Estimates, from a fitted model

# ML-estimated volume per atom [Å³]; ML-estimated formation enthalpy [eV/atom]
Bi9Cd4Yb9 = 30 -0.73
Cr2YTe4 = 26 -0.79
CaCuSeF = 16.8 -2.2
SrSi2PbO6 = 14.0 -2.8
CdH36I4C14N2 = 11.7 -0.15
TlCoC6N6Au3 (#149) = 18.6 0.38
AgCIO3F3 = 14.7 -1.0
K2SiP4O13 = 13.6 -2.6
KMgNH2O5 = 11.6 -1.4
RbBiC4O4N4 = 14.8 -0.64
ReScTl = 19.5 -0.25
Cs2MnBi2N5 = 21 0.05
Sr5CrO8 = 15.3 -2.9
CsTcMoO7 = 16.8 -1.8
Eu3Ge11Pt23 = 16.8 -0.61
Sc3GaN = 16.7 -1.2
Co2PHO5 = 11.0 -1.8
NaK2VS4 = 26 -1.2
Rb2Sr4Si8O21 (#2) = 14.7 -3.2
LiTb5Ge3 (P63/mcm) = 24 -0.8
GaB3 = 9.6 0.03
Ag2BiSbSeS4 = 23 -0.25
TlIr12ClF10 = 15.0 -0.59
Cu0.98Cd0.02C5O2N5H3 = 12.2 0.00